Values estimated by a neural network for real and hypothetical materials (not simulated directly).

Calculations on SiCa<sub>10</sub>Mg<sub>2</sub> (space group No. 166) with ML-DFT (r2SCAN) yield a plasma energy ħω_p of 2.63 eV.

With ML-DFT (r2SCAN), we obtain for YbPtRb (space group No. 62) a plasma energy ħω_p of 1.67 eV.